# Neural-network predictions for real and hypothetical materials

[ML-r²SCAN] Be₅Zn₄GaN₇ (Cm, no. 8): shear modulus = 117 GPa
[ML-r2SCAN+rVV10] amorphous Mg85Sc15 oxynitride with 50% N (remark: a learned potential made the glass): density = 2.9 g/cm³